Task: estimate the ML-r2SCAN and HSE06 result for Ba2Fe2OSe2F2 [I4/mmm].
Answer: electronic permittivity 4.7